* LaCu2Al2 in I4/mmm: ML-DFT-r2SCAN formation energy -0.41 eV/atom
* Y(0001) in contact with Y2O3(110): ML-r2SCAN+rVV10 (remark: this method failed a lab check) interfacial cleavage energy 1.62 J m⁻²
* Sr2Rh5B4 in Fmmm: ML-DFT-r2SCAN room-temperature resistivity 44.9 micro-ohm cm
* PtGa2SiS6 in P-1: ML-r2SCAN+rVV10 predicted electronic band gap 1.21 eV
* Zn3SiGeTe2O13 in P2/c: ML-DFT-r2SCAN static dielectric constant ε0 11.9
* GaGe2MoRu2 in Amm2: ML-DFT-r2SCAN plasma energy ħω_p 3.26 eV
* LiRhSiO4 in Imm2: ML-r2SCAN, quasi-harmonic to first order r²SCAN orientation-averaged coefficient of linear thermal expansion at 300 K 6.2 ppm/°C
* bilayer MoO2: ML-r2SCAN+rVV10 (remark: this method failed a lab check) reversible work of separation per unit interface area 0.452 J m⁻²
* BiCrBPTe6 in P-1, at 300 K: ML-r2SCAN+rVV10 phonon thermal conductivity of the isotopically pure crystal 1.79 W/mK
* TiRu on SiGe(001): ML-DFT-r2SCAN specific interface energy γi 1.06 J m⁻²
* P6/mmm LaGa2(10-12) on a Fddd Sc2Te3(001) substrate: ML-r2SCAN+rVV10 (remark: this method failed a lab check) work of separation (WoS) 1.38 J m⁻²
* TaRh3Cu in C2/c: ML-DFT-r2SCAN plasma energy ħω_p 3.41 eV
* BaCaCoO4 in P21/m: ML-r2SCAN+U hole eff. mass 18.3 m_0
* amorphous P57Hf43 oxide: ML-r2SCAN+rVV10 (remark: a learned potential made the glass) dens. 4.85 g/cm^3
* Al0.0625Ga0.9375As0.5625Sb0.4375/In0.9375Al0.0625As0.875P0.125 on InAs0.625P0.375(001): ML-HSE06 + spin-orbit coupling (remark: this method failed a lab check) conduction band offset (second layer relative to the first layer) -0.38 eV
* β-Ga2O3(100) contacted by TiSe: ML-DFT-r2SCAN specific interface energy γi -2.46 J m⁻²
* YSeBr in Pmmn: ML-r2SCAN+rVV10 electron band mass 0.95 m_0
* Pt5Ge2(20-1) slab in C2/c: ML-DFT-r2SCAN vacuum work function 5.14 eV
* amorphous Ge31As39Te30: ML-r2SCAN with HSE06's shift (remark: a learned potential made the glass; this method failed a lab check) predicted optical band gap Eg from the Tauc plot 0.52 eV
* amorphous 39Y2O3·23.6Al2O3·37.4SiO2: ML-r2SCAN+rVV10 (remark: a learned potential made the glass) ΔEf -3.50 eV/atom
* amorphous As17Te47Se36: ML-r2SCAN+rVV10 (remark: a learned potential made the glass) ΔEf 0.07 eV/atom
* Zr3Pt4 in Immm: ML-vdW-DF3-opt2 predicted electronic band gap 0.00 eV
* ordered AlSe0.5S0.5(11-20) slab in P3m1, from the bulk band edges: ML-DFT-r2SCAN IP 5.42 eV
* SrLu2S4 in C2: ML-DFT-r2SCAN electron band mass 0.53 m_0
* CaSn(LaO3)2 in R-3: ML-GW (G0W0 from r2SCAN) predicted electronic band gap 6.58 eV
* MgZnSe2 in R3m, Nd on Zn's site, in the growth that favours it most: ML-r2SCAN+rVV10 with HSE06 band edges (remark: further charges may be stable) formation energy with the Fermi level at midgap 1.05 eV
* MgMn2Se4 in Fd-3m: ML-DFT-r2SCAN bulk elastic modulus 63 GPa
* Ir10Al6O(0001) slab in P-31m: ML-DFT-r2SCAN surface energy γ 1.42 J m⁻²
* MoSe2 in R3m, Fe incorporated on the Mo sublattice: ML-r2SCAN+rVV10 with HSE06 band edges (remark: further charges may be stable) (0/−1) level relative to the valence band maximum 0.67 eV
* Ru4H3BC12O12 in Cm: ML-DFT-HSE06 predicted electronic band gap 3.42 eV
* SrFeSi2O6 in C2221: ML-r2SCAN+U, with HSE06's ε∞ static dielectric constant ε0 8.6
* Hf3VOs2Sb2 in P3m1, (0001) surface: ML-RPBE RPBE adsorption energy of O -2.30 eV